Estimated by a model fitted to DFT

Al2O3, Ni_int^+1, θ-phase / ML-estimated r2SCAN / diffusion barrier: 0.16 eV
rock-salt TaC, Mo on C moving with a neighbouring V_C / estimated r2SCAN / activation energy for migration: 4.05 eV
SiC (space group P63mc), F(C) diffusing via V(C) with charge -1, 4H / surrogate r2SCAN / migration barrier: 3.7 eV
GaN (space group P63mc), Si interstitial in charge state 0, wurtzite / surrogate r2SCAN / long-range migration barrier: 1.24 eV
GeO2 (space group P42/mnm), Br substituting O and migrating via a O vacancy in charge state +1, rutile / ML-predicted r2SCAN / migration barrier: 3.56 eV
LaAlO3, mobile interstitial Re, q = +1, rhombohedral / ML-estimated HSE06 / migration barrier: 1.97 eV
SnO2 (space group P42/mnm), interstitial In carrying total charge +1, rutile / ML-HSE06 / migration barrier: 0.57 eV
AlN, Te interstitial [-2], wurtzite / ML-estimated r2SCAN / hopping barrier for long-range diffusion: 1.39 eV
GaSb (space group F-43m), vacancy-mediated lanthanum diffusion, zinc-blende, on Ga's site, paired with a vacancy of Ga, charge -1 / ML-predicted r2SCAN / energy barrier for diffusion (excluding formation): 1.96 eV
C, Se_C with a neighbouring V_C, q = -2, diamond-cubic / estimated r2SCAN / migration barrier: 8.58 eV
YF3 (space group Pnma), W_i^+6, orthorhombic / ML-r2SCAN / migration barrier: 2.71 eV
CdTe, -1 state of F atom at an interstitial site, zinc-blende / ML-predicted r2SCAN / migration barrier: 0.92 eV
Ru (space group P63/mmc), Cr(Ru) diffusing via V(Ru), hcp / estimated r2SCAN / energy barrier for diffusion (excluding formation): 2.15 eV
ZrO2, +3 state of Al atom at an interstitial site, tetragonal / ML-predicted r2SCAN / migration barrier: 2.19 eV
Y2O3 (space group Ia-3), +1 state of P_O–V_O pair, bixbyite / estimated r2SCAN / energy barrier for diffusion (excluding formation): 2.01 eV
GaP, interstitial Mn atom carrying total charge +3, zinc-blende / ML-r2SCAN / long-range migration barrier: 1.05 eV
LiTaO3 (space group R3c), Si migration by the vacancy mechanism, rhombohedral, on O's site, paired with a vacancy of O, charge 0 / surrogate r2SCAN / long-range migration barrier: 2.6 eV
Sc2O3 (space group Ia-3), substitutional Fe on the Sc sublattice diffusing with a Sc vacancy in charge state -1, bixbyite / ML-estimated r2SCAN / migration barrier: 2.7 eV
SnO (space group P4/nmm), interstitial W atoms carrying total charge +2, tetragonal / surrogate r2SCAN / kinetic barrier to long-range diffusion: 1.2 eV
YOF, Hf in interstitial configuration with charge +4, rhombohedral / ML-r2SCAN / migration barrier: 2.4 eV
ZrN, Sc_Zr–V_Zr pair, rock-salt / ML-estimated r2SCAN / migration barrier: 4.06 eV
β-Ga2O3, Zn_Ga-V_Ga pair, q = -3 / estimated r2SCAN / migration barrier: 2.15 eV
MgO, Y in interstitial configuration, q = +3, rock-salt / ML-r2SCAN / migration barrier: 2.92 eV
Ge (space group Fd-3m), yttrium migration by the interstitial mechanism, diamond-cubic, charge +1 / ML-predicted HSE06 / hopping barrier for long-range diffusion: 1.51 eV